# Values estimated by a neural network for materials that may not exist (not simulated directly)

ML-DFT-r2SCAN predicts that WBaO4 [Cmcm, #63] (remark: without LO-TO splitting) has an ω_max(Γ) of 917 cm^-1. ML-DFT-r2SCAN predicts that In3Cs [I-4m2, #119] (remark: without LO-TO splitting) has an ω_max(Γ) of 189 cm^-1. ML-r2SCAN+U predicts that VCsF3 [R-3m, #166] (remark: without LO-TO splitting) has an ω_max(Γ) of 464 cm^-1. ML-DFT-r2SCAN predicts that K2ZnO3 [Pma2, #28] (remark: without LO-TO splitting) has an ω_max(Γ) of 797 cm^-1. ML-r2SCAN+rVV10 gives ThGa6Te8 [P-3m1, #164] (remark: without LO-TO splitting) an ω_max(Γ) of 262 cm^-1. ML-r2SCAN+rVV10 gives AuMn2Gd5O13 [P21, #4] (remark: without LO-TO splitting) an ω_max(Γ) of 710 cm^-1. ML-DFT-r2SCAN gives TiZrPb2O6 [Cm, #8] (remark: without LO-TO splitting) an ω_max(Γ) of 761 cm^-1. ML-r2SCAN+U gives VAl(AsO4)2 [I-4m2] (remark: without LO-TO splitting) an ω_max(Γ) of 949 cm^-1. ML-r2SCAN+rVV10 predicts that ScSbTe [P4/nmm, #129] (remark: without LO-TO splitting) has an ω_max(Γ) of 221 cm^-1. ML-DFT-r2SCAN predicts that Fe2Ti [P63/mmc, #194] (remark: without LO-TO splitting) has an ω_max(Γ) of 392 cm^-1. ML-r2SCAN+U predicts that Mo2CaO4 [Cmcm, #63] (remark: without LO-TO splitting) has an ω_max(Γ) of 657 cm^-1. ML-DFT-r2SCAN predicts that Au2PdSn5Ba2 [R3m, #160] (remark: without LO-TO splitting) has an ω_max(Γ) of 157 cm^-1. ML-DFT-r2SCAN predicts that NbCs4F6 [R-3c, #167] (remark: without LO-TO splitting) has an ω_max(Γ) of 430 cm^-1. ML-DFT-r2SCAN predicts that Hf2O6Te [P21, #4] (remark: without LO-TO splitting) has an ω_max(Γ) of 818 cm^-1. ML-DFT-r2SCAN gives GaKLa2S5 [Cmc21, #36] (remark: without LO-TO splitting) an ω_max(Γ) of 381 cm^-1. ML-DFT-r2SCAN predicts that ZnZr3O7 [P212121, #19] (remark: without LO-TO splitting) has an ω_max(Γ) of 765 cm^-1. ML-DFT-r2SCAN predicts that Sn12EuSr3O16 [P-6, #174] (remark: without LO-TO splitting) has an ω_max(Γ) of 619 cm^-1. ML-r2SCANh gives GaZn2AgSe4 [I-42m, #121] (remark: without LO-TO splitting) an ω_max(Γ) of 249 cm^-1. ML-r2SCAN+U predicts that In2Mn3Ge5O13 [Im-3m, #229] (remark: without LO-TO splitting) has an ω_max(Γ) of 760 cm^-1. ML-DFT-r2SCAN predicts that CaYF5 [C2/c, #15] (remark: without LO-TO splitting) has an ω_max(Γ) of 496 cm^-1. ML-DFT-r2SCAN predicts that ZrZnLi2Sb8O16 [P-1, #2] (remark: without LO-TO splitting) has an ω_max(Γ) of 785 cm^-1. ML-DFT-r2SCAN gives YCuSeS [Cc, #9] (remark: without LO-TO splitting) an ω_max(Γ) of 310 cm^-1. ML-DFT-r2SCAN gives PtHf2O6 [P42/mnm, #136] (remark: without LO-TO splitting) an ω_max(Γ) of 787 cm^-1. ML-r2SCAN+rVV10 gives BiScS3 [P21/m] (remark: without LO-TO splitting) an ω_max(Γ) of 345 cm^-1. ML-DFT-r2SCAN gives CoYF7 [Fdd2, #43] (remark: without LO-TO splitting) an ω_max(Γ) of 689 cm^-1. ML-DFT-r2SCAN predicts that Zn2TaN3 [Cmc21] (remark: without LO-TO splitting) has an ω_max(Γ) of 841 cm^-1. ML-r2SCAN+U predicts that La4B2Te4W2O21 [P21/c] (remark: without LO-TO splitting) has an ω_max(Γ) of 1264 cm^-1. ML-r2SCAN+U predicts that Sr2Mg3CoTeP8O30 [C2/c] (remark: without LO-TO splitting) has an ω_max(Γ) of 1257 cm^-1. ML-HSEsol predicts that GaLiSi2Se6 [Cc, #9] (remark: without LO-TO splitting) has an ω_max(Γ) of 491 cm^-1. ML-DFT-r2SCAN predicts that ZnSc4HfAs6O24 [Imm2, #44] (remark: without LO-TO splitting) has an ω_max(Γ) of 939 cm^-1. ML-DFT-r2SCAN predicts that Rh2MgSr3O9 [P63/mmc, #194] (remark: without LO-TO splitting) has an ω_max(Γ) of 762 cm^-1. ML-r2SCAN+rVV10 gives CuRb2CsO2 [I4/mmm, #139] (remark: without LO-TO splitting) an ω_max(Γ) of 628 cm^-1.